Properties predicted by machine learning for real and hypothetical materials:

Mn5In (Pc), (11-1) surface by an ML model of the study of adsorption in HSE06 (starting from r²SCAN's structures) → adsorption energy of S by HSE06 -2.47 eV
MnCo2B (Pnma), (110) surface by ML-r2SCAN → adsorption energy of S by r2SCAN -2.52 eV
Al4ZnAs2P2S (P-1), (10-1) surface by an ML model of the study of adsorption in HSE06 (starting from r²SCAN's structures) → adsorption energy of H by HSE06 0.54 eV
ZrMoSi (Pnma), (101) face by ML-r2SCAN → adsorption energy of H by r2SCAN -1.31 eV
ZrAl2Si (I4/mmm), (211) face by ML-r2SCAN → adsorption energy of H by r2SCAN -0.39 eV
Ba2Ir2V (C2/c), (110) face by ML-RPBE → adsorption energy of O by RPBE -1.47 eV
Nb2P5 (Pnma), (101) face by ML-RPBE → adsorption energy of O by RPBE -0.31 eV
Mn2InO4 (Fd-3m), (311) surface by ML-RPBE → adsorption energy of O by RPBE 0.84 eV
ZrNb3C4 (R-3m), (01-18) surface by ML-RPBE → adsorption energy of OOH by RPBE 2.88 eV
VFe14Ir (Cmmm), (001) face by ML-RPBE → adsorption energy of O by RPBE -0.92 eV
NiPt2Bi3 (P6_3/mmc), (11-20) face by ML-r2SCAN → adsorption energy of S by r2SCAN -0.86 eV
Ba8Sr4Te6Se3 (P-3), (0001) face by an ML model of the study of adsorption in HSE06 (starting from r²SCAN's structures) → adsorption energy of H by HSE06 -0.86 eV
NbV3C2 (Imma), (130) surface by ML-RPBE → adsorption energy of H by RPBE -1.02 eV
Sc4CSe2 (Cmmm), (112) face by ML-r2SCAN → adsorption energy of S by r2SCAN -3.65 eV
SrAc2O4 (Pnma), (001) surface by ML-RPBE → adsorption energy of C by RPBE 4.62 eV
Ac2Mo3O12 (P21/c), (11-1) surface by an ML model of the study of adsorption in HSE06+D4 (starting from r²SCAN's structures) → adsorption energy of H by HSE06+D4 0.30 eV
Sr2MgNi4Ge3 (P-4m2), (111) face by ML-RPBE → adsorption energy of N by RPBE -0.03 eV
La4Ni3RuSi4 (P-4m2), (100) face by ML-RPBE → adsorption energy of H by RPBE -0.66 eV
HfGa8C7 (R-3m), (01-12) surface by ML-RPBE → adsorption energy of N by RPBE 0.39 eV
MnZnCo2 (P4/mmm), (101) face by ML-BEEF-vdW, on RPBE's structures → adsorption energy of H by BEEF-vdW -0.61 eV
MgIr7 (Fm-3m), (110) surface by ML-RPBE → adsorption energy of H by RPBE -0.54 eV
GaPd2Pb (Fm-3m), (100) face by an ML model of the study of adsorption in HSE06+D4 (starting from r²SCAN's structures) → adsorption energy of CO by HSE06+D4 -0.65 eV
Zr2VMo3 (R-3m), (01-12) face by an ML model of the study of adsorption in HSE06 (starting from r²SCAN+rVV10's structures) → adsorption energy of H by HSE06 -1.15 eV
CaIn2O4 (Pnma), (100) face by an ML model of the study of adsorption in HSE06+D4 (starting from r²SCAN's structures) → adsorption energy of F by HSE06+D4 0.62 eV
AcInO3 (Pnma), (121) surface by an ML model of the study of adsorption in HSE06+D4 (starting from r²SCAN's structures) → adsorption energy of H by HSE06+D4 -0.58 eV
AgCo2PdTe6 (P-31m), (0001) face by an ML model of the study of adsorption in HSE06+D4 (starting from r²SCAN's structures) → adsorption energy of H by HSE06+D4 0.29 eV
FeCoAl2 (P4/mmm), (112) surface by ML-RPBE → adsorption energy of H by RPBE -0.56 eV
ScHf2Co3 (P4/mmm), (102) face by ML-RPBE → adsorption energy of CH3 by RPBE 0.07 eV
Ni11IrP4 (P1), (010) face by ML-RPBE → adsorption energy of O by RPBE 0.68 eV
Y6C3Te2 (R-3m), (01-18) face by ML-r2SCAN → adsorption energy of S by r2SCAN -3.57 eV
Ti4Na2O (Fd-3m), (111) face by an ML model of the study of adsorption in HSE06 (starting from r²SCAN's structures) → adsorption energy of H by HSE06 -1.07 eV
Ag2CdSiS2Se2 (C2), (100) face by ML-RPBE → adsorption energy of N by RPBE 2.22 eV